These calculated values have been blurred a little, so none is exact.

The predicted binding energy of the complex (neutral pair from neutral constituents, energy cost of separating the pair) for an Al$_{\mathrm{Hf}}$-Y$_{\mathrm{Zr}}$ pair in HfZrO$_{4}$ (hafnium zirconate) (No. 7, an ordered alloy) (remark: the host may rearrange around Al_Hf–Y_Zr(0)), using approximate HSE06, is 2.0 eV.
In this work, the binding energy of the complex (neutral pair from neutral constituents, energy cost of separating the pair) for a Sn$_{\mathrm{Si}}$-V$_{\mathrm{Si}}$ pair in diamond cubic elemental silicon (No. 227) at the approximate HSE06 level is about 1.08 eV.
According to approximate HSE06, the binding energy of the complex (neutral pair from neutral constituents, energy cost of separating the pair) for C on Si's site next to interstitial N in 4H-SiC (P63mc) (remark: C_Si–N_i(0) can rearrange into a lower defect; C_Si–N_i can rearrange into a lower defect; N_i can rearrange into a lower defect) equals about 2.43 eV.
The approximate HSE06 number for the binding energy of the complex (neutral pair from neutral constituents, energy cost of separating the pair) of an In$_{\mathrm{Hf}}$-V$_{\mathrm{O}}$ pair in m-hafnium dioxide is about 4.61 eV.
Our approximate HSE06 estimate of the binding energy of the complex (neutral pair from neutral constituents, energy cost of separating the pair) for a S$_{\mathrm{C}}$-Si$_{\mathrm{C}}$ pair in cubic diamond (carbon) is about 0.2 eV.
Note that the approximate HSE06 binding energy of the complex (neutral pair from neutral constituents, energy cost of separating the pair) for a complex of an aluminum-on-silicon substitution and a vanadium-on-silicon substitution in 4H-carborundum is 1.60 eV.
This section concerns a V$_{\mathrm{Cu}}$-V$_{\mathrm{O}}$ pair in Cu$_{2}$O (dicopper oxide) (No. 224) (remark: the host may rearrange around v_Cu(0)), whose binding energy of the complex (neutral pair from neutral constituents, energy cost of separating the pair) in approximate HSE06 is about 0.12 eV.
If you need the binding energy of the complex (neutral pair from neutral constituents, energy cost of separating the pair) for an Al$_{\mathrm{Ga}}$-F$_{\mathrm{i}}$ pair in wurtzite gallium mononitride (No. 186) (remark: Al_Ga–F_i can rearrange into a lower defect; F_i can rearrange into a lower defect), approximate HSE06 gives about 0.6 eV.
The approximate HSE06 prediction for the binding energy of the complex (neutral pair from neutral constituents, energy cost of separating the pair) of N on C's site next to interstitial N in 4H-SiC (P63mc) (remark: N_i can rearrange into a lower defect) is 2.9 eV.
The entry for an Al$_{\mathrm{Ga}}$-C$_{\mathrm{Ga}}$ pair in wurtzite gallium mononitride records the approximate HSE06 binding energy of the complex (neutral pair from neutral constituents, energy cost of separating the pair) as -0.08 eV.
For an O$_{\mathrm{P}}$-H$_{\mathrm{i}}$ pair in zinc-blende indium monophosphide (No. 216) (remark: O_P–H_i(0) has rearranged away from the named sites), the binding energy of the complex (neutral pair from neutral constituents, energy cost of separating the pair) expected from approximate HSE06 is 1.40 eV.
When an Al$_{\mathrm{Mg}}$-Sc$_{\mathrm{Mg}}$ pair in MgO (magnesium monoxide) (No. 225) is treated with approximate HSE06, the binding energy of the complex (neutral pair from neutral constituents, energy cost of separating the pair) is 0.36 eV.
The binding energy of the complex (neutral pair from neutral constituents, energy cost of separating the pair) for a Mg$_{\mathrm{Zr}}$-F$_{\mathrm{i}}$ pair in baddeleyite (zirconium oxide) (remark: Mg_Zr–F_i(-1) can rearrange into a lower defect; Mg_Zr–F_i can rearrange into a lower defect; the host may rearrange around F_i(0); F_i can rearrange into a lower defect), according to approximate HSE06, is 0.34 eV.
Note on a La$_{\mathrm{Ca}}$-F$_{\mathrm{i}}$ pair in CaF$_{2}$ (calcium difluoride) (No. 225): binding energy of the complex (neutral pair from neutral constituents, energy cost of separating the pair) with approximate HSE06 is about 7.76 eV.
Approximate HSE06 puts the binding energy of the complex (neutral pair from neutral constituents, energy cost of separating the pair) for a C$_{\mathrm{N}}$-Ca$_{\mathrm{Al}}$ pair in wurtzite aluminium nitride at 1.39 eV.
The approximate HSE06 prediction for the binding energy of the complex (neutral pair from neutral constituents, energy cost of separating the pair) of a Ga$_{\mathrm{Hf}}$-La$_{\mathrm{Hf}}$ pair in HfZrO$_{4}$ (hafnium zirconate) (No. 7, an ordered alloy) (remark: the host may rearrange around Ga_Hf–La_Hf(0)) is 1.56 eV.
Applied to a C$_{\mathrm{O}}$-H$_{\mathrm{i}}$ pair in baddeleyite (zirconium oxide), approximate HSE06 gives the binding energy of the complex (neutral pair from neutral constituents, energy cost of separating the pair) as 2.9 eV.
